Estimates, from a fitted model

Short answer: ML-estimated highest optical mode frequency of Cmcm CaIr0.29Pt0.71O3 is 680 wavenumbers.
K3TlAs2 -> ML-estimated highest phonon frequency: 179 cm-1
Hint: H2PdF6 has an ML-estimated highest phonon frequency of 1570 cm^-1.
"RbBrCl6","ML-estimated highest Γ-point phonon frequency","55.8 meV"
Properties of Im-3 NaC10
ML-estimated highest phonon frequency: 1664 cm-1